Estimates for ideal, clean interfaces

ML-estimated r2SCAN+rVV10 predicts that HoTe(100) on Pt(110) has an interfacial work of separation of 3.2 J/m².
ML-estimated r2SCAN+rVV10 predicts that Ti₂GaC(0001) on GaS(0001) (remark: this method failed a lab check: work of separation) has an interfacial work of separation of 1.9 J/m².